{"formula": "TaPd₃–Ge(111) interface", "xc": "ML-r2SCAN with HSE06 band edges", "remark": "this method failed a lab check", "n-SBH [eV]": 0.6}
{"formula": "non-crystalline zinc indium aluminum oxide (Zn₀.₆₄In₀.₂₈Al₀.₀₈O₁.₁₈)", "xc": "ML-r2SCAN+rVV10", "remark": "a learned potential made the glass", "volumetric mass density [g/cc]": 5.8}
{"formula": "V4N", "sg": "Amm2", "xc": "ML-r2SCAN", "formation energy from the elements [eV atom⁻¹]": -0.6}
{"formula": "palladium copper gold boride Pd₆Cu₄Au₆B", "sg": "No. 229", "xc": "ML-r2SCAN", "predicted bandgap [eV]": 0.0}
{"formula": "Mg3NiO4", "sg": "Cmmm", "xc": "ML-r2SCAN", "ε_∞ (r2SCAN)": 3.6}
{"formula": "magnesium selenide", "sg": "No. 140", "xc": "ML-r2SCAN and r2SCAN+rVV10", "ion-clamped dielectric constant": 4.2}
{"formula": "Pu₉Si₈O₂₃Cl₄", "sg": "No. 2", "xc": "ML-r2SCAN+rVV10", "bulk modulus K [GPa]": 66}
{"formula": "Ca2Pt2Ga", "sg": "Immm", "xc": "ML-r2SCAN", "intrinsic resistivity at 300 K [μΩ-cm]": 17}